Machine-learning estimates, not calculations

{"compound": "monoclinic HfO₂", "space_group": "P2₁/c, No. 14", "system": "complex formed by bromine incorporated on the oxygen sublattice and manganese incorporated on the hafnium sublattice (Br_{O}–Mn_{Hf})", "method": "ML-HSE06", "remark": "shallow levels aren't counted", "transition level above valence band (+2/+1) [eV]": 0.91}